Machine-learning estimates, not calculations

diamond cubic Si (Fd-3m), Ag on Si's site next to interstitial vanadium (V, which isn't a vacancy) / ML-HSE06 / binding energy (positive if they attract) (Ag_Si(0) + vanadium_i(+2) → Ag_Si–vanadium_i(+2)) 1.06 eV
baddeleyite-type hafnium(IV) oxide, Cu–Li defect pair (Cu_i–Li_i) / ML-HSE06 / binding energy (positive if they attract) (Cu_i(-1) + Li_i(+1) → Cu_i–Li_i(0)) 0.67 eV
3C-carborundum, B–Na defect pair (B_Si–Na_i) / surrogate HSE06 / binding energy (positive if they attract) (B_Si(-1) + Na_i(+1) → B_Si–Na_i(0)) 0.96 eV
monoclinic ZrO2 (P21/c), As on O's site next to interstitial O / estimated HSE06 / binding energy (positive if they attract) (As_O(-1) + O_i(0) → As_O–O_i(-1)) 1.74 eV
anatase titanium(IV) oxide, C–Li defect pair (C_O–Li_i) / ML-HSE06 / binding energy (positive if they attract) (C_O(+1) + Li_i(+1) → C_O–Li_i(+2)) 0.03 eV
wurtzite gallium mononitride, Mn–Cl defect pair (Mn_Ga–Cl_i) / surrogate HSE06 / binding energy (positive if they attract) (Mn_Ga(-1) + Cl_i(0) → Mn_Ga–Cl_i(-1)) 1.02 eV
α-aluminum(III) oxide (R-3c), Sr–Te defect pair (Sr_Al–Te_O) / surrogate HSE06 / binding energy (positive if they attract) (Sr_Al(-1) + Te_O(+2) → Sr_Al–Te_O(+1)) 2.21 eV
monoclinic gallium sesquioxide, As–Ti defect pair (As_O–Ti_Ga) / ML-HSE06 / binding energy (positive if they attract) (Fermi level at the host's own trapped hole's level) -1.35 eV
c-diindium trioxide, pair made of Mo at the In position and a vanadium interstitial defect / ML-estimated HSE06 / binding energy (positive if they attract) (Mo_In(+2) + vanadium_i(+2) → Mo_In–vanadium_i(+4)) -1.24 eV
rutile SnO2 (P42/mnm), Zn on Sn's site next to interstitial Ni / ML-HSE06 / binding energy (positive if they attract) (between neutral defects) 5.1 eV
ordered Hf0.5Zr0.5O2 (Pc), Al–vacancy defect pair (Al_Hf–V_Zr), ordered mixed crystal / surrogate HSE06 / binding energy (positive if they attract) (Al_Hf(0) + v_Zr(0) → Al_Hf–v_Zr(0)) 1.06 eV